CuZn(110)/1L tungsten diselenide contact by ML-r²SCAN+rVV10 -> unrelaxed work of separation W_sep 0.6 J/m²
monolayer PdSe2 on Ru(10-10) by ML-r²SCAN+rVV10 -> unrelaxed work of separation W_sep 4.6 J/m²
monolayer GaS on ZrSiTe by ML-r²SCAN+rVV10 -> unrelaxed work of separation W_sep 0.2 J/m²
monolayer Bi2Se3 on ZrTe2 by ML-r²SCAN+rVV10 -> unrelaxed work of separation W_sep 0.3 J/m²